# Estimates from a network trained on simulations for possibly hypothetical materials (not first-principles results)

| compound | space group | case | functional | remark | result |
|---|---|---|---|---|---|
| ScGaSiO5 | Pnnm | (110) surface, from the bulk band edges | ML-DFT-HSE06 | - | ionization energy 9.4 eV |
| Ir1 Si3 Y4 | Pmm2 | - | ML-DFT-r2SCAN | - | plasma frequency 2.7 eV |
| (100) Bi2 Pt1 Y5 surface | Pnma | - | ML-DFT-r2SCAN | - | surface energy 0.9 J/m² |
| interface between MoRh3 and InAs(100) | - | - | ML-DFT-r2SCAN | - | interface energy 0.7 J/m² |
| Ac1 O8 P2 Sc1 | P21 | O diffusion via vacancies, ion charge: -2, path: the easiest | ML-r2SCAN on a learned potential's paths | - | migration barrier 0.6 eV |
| monoclinic BiScO3 | - | substitutional Ni impurity at the Bi site (NiBi), growth conditions most conducive to defect formation | ML-r2SCAN with HSE06 band edges | further charges may be stable | formation energy with Fermi level in mid gap 1.3 eV |
| AlxGa1−xAs (x = 0.8125)/InxAl1−xP (x = 0.375) heterojunction, pseudomorphic on GaAs(001) | - | - | ML-HSE06 with spin–orbit coupling | this method failed a lab check | electron barrier from the first layer into the second -0.2 eV |
| BaSnO3/La0.5Bi0.5Lu0.5Y0.5O3 on KNbO3(001) | - | - | an ML model of a dielectric-dependent hybrid with spin–orbit coupling | this method failed a lab check | hole barrier from the first layer into the second -1.8 eV |